The following values are all machine-learning estimates of the named functional's results, rather than calculations or measurements. Some random noise has been added.

The binding energy (energy released when two neutral defects form a neutral pair) for the In vacancy directly beside Nb occupying one In site in InGaZnO4 (P2/m), according to ML-HSE06, is 4.22 eV.
The predicted binding energy (drop in energy from two distant neutral defects to one neutral pair) for quartz-type GeO2 with an interstitial Fe atom sitting right next to Nb substituting for Ge, using ML-HSE06, is 0.4 eV.
For crystalline InGaZnO4, with Ga and Zn ordered in rows containing a single H interstitial and the Sb_O substitutional defect as nearest neighbours, the ML-HSE06 neutral binding energy (referenced to the two isolated neutral defects, positive if pairing is favoured) is about 0.7 eV.
Turning to the 1NN complex of an added Au atom on top of the layer with one Li atom adsorbed on the sheet in monolayer MoTe2, the ML-HSE06 defect-pair binding energy (all species neutral, positive for attraction) amounts to 1.8 eV.
The pair binding strength (energy by which the neutral pair lies below its separate neutral constituents) for a vacancy on the O sublattice next to Na at a site normally held by Ga in Ga2O3, according to ML-HSE06, is 5.2 eV.
In this work, the pairwise binding energy for the first-neighbour pair formed by Sb on the As sublattice and substitutional La on the Al site in AlAs (F-43m) (remark: all defects neutral) at the ML-HSE06 level is 0.3 eV.
The ML-HSE06 result for the neutral-pair binding energy (positive when the pair is more stable than its separate neutral parts) of a pair of adjacent defects in rock-salt MgO comprising an extra N atom between lattice sites and Te occupying one O site is 0.2 eV.
We report the ML-HSE06 pairwise binding energy for one O atom adsorbed on the sheet directly beside an extra Nb atom on the monolayer in monolayer MoTe2 (remark: all defects neutral) as 1.52 eV.
Evaluating the binding energy for the Zn_i defect next to an extra O atom between lattice sites in SnO (remark: all defects neutral) with ML-HSE06 gives 0.18 eV.
In ML-HSE06, the neutral-state binding energy associated with the nearest-neighbour pair of La occupying one Zn site and the H_i defect in InGaZnO4 is -0.1 eV.
For In0.5Ga0.5As, with In and Ga in alternate (001) planes (the real alloy is mostly random) with a vacancy on the In sublattice sitting right next to the Cu interstitial, the pair binding energy (neutral charge states, negative if unbound) at the ML-HSE06 level of theory is 2.7 eV.
The ML-HSE06 functional places the neutral binding energy (referenced to the two isolated neutral defects, positive if pairing is favoured) for a single O vacancy paired with the Se_O substitutional defect at nearest-neighbour distance in hafnon, HfSiO4 at 0.8 eV.
